Estimates, from a fitted model

Columns: ML-estimated thermal conductivity [W/(m K)]; ML-estimated characteristic Debye temperature [K]; ML-estimated formation enthalpy per atom [eV/atom]; ML-estimated melting point T_m [K]; ML-estimated Young's modulus [GPa]
Te₃FeSi = 1.88 187 -0.23 987 43.5
CaMg(GeO3)2 = 5.4 519 -2.60 1675 154
ordered Cd₂Sn₀.₇₅Ge₀.₂₅ (Fm-3m, cubic) = 24.5 180 -0.01 592 51
MgSbTm = 14.2 265 -0.76 1725 94
CrOF = 8.3 559 -2.65 1841 181
Mg0.8Be0.2S = 3.77 479 -1.60 1687 98
Hg₀.₇Mn₀.₃Te = 0.70 138 -0.29 910 37.4
BeAl₁.₉₈Cr₀.₀₂O₄ = 28.6 1045 -3.42 2227 397
CuGdSeO = 2.04 266 -2.16 1756 94
Zn0.9Co0.1S = 4.71 336 -0.96 1622 86
MnV₄S₈ = 2.79 356 -1.08 1398 91
C₃B₄ = 61 1253 -0.19 2283 418
TmAsN = 4.36 311 -1.29 1758 144
Nd₀.₂La₀.₈Br₃ = 0.65 176 -2.33 1010 34.2
BeAl₁.₉₉Cr₀.₀₁O₄ = 31.2 1050 -3.43 2232 400
Al₄Cd₂In₂GeTe₉ = 0.79 177 -0.47 1032 39.0
Na0.94Li0.06BF4 (Cmcm) = 3.35 297 -3.20 510 26.0
Y₄HgSn = 2.29 226 -0.59 1588 81
Al2Pb2S5 = 0.90 218 -0.96 1168 47.5
NaGe2BO6 = 3.56 498 -2.21 1361 120
CdN (F-43m) = 10.9 286 0.45 1047 104
Sr3SnSe = 0.86 231 -1.27 1663 54
LiY₀.₉₇Er₀.₀₃F₄ = 5.3 426 -4.06 1098 92
La₀.₀₈Nd₀.₉₂AlO₃ = 5.8 589 -3.70 2176 285
MoCl₄ = 3.15 186 -1.02 557 24.7
LuNi₀.₈₆Co₀.₁₄N = 8.7 358 -1.21 1828 221
O24P6SeSr10 = 1.73 430 -3.20 1735 101
Eu2Sn5Rh3 = 5.00 220 -0.73 1437 98
Ba₂SrAl₂C₂O₁₀ = 2.03 407 -2.91 1551 103
WNiAl = 16.5 405 -0.28 1756 263
H₂Li₄S₁₃Te₂Zr₂ = 1.11 265 -0.92 889 42.7
Eu₀.₉₅Ba₀.₀₅O = 2.16 339 -3.14 2313 133